Ag1 La1 Sn1 Te3 (Cmcm); ML-r²SCAN+rVV10; hole mass: 0.53 m_e
C1 N4 Si2 (Aea2); ML-HSE06 hybrid DFT; static dielectric constant: 5.85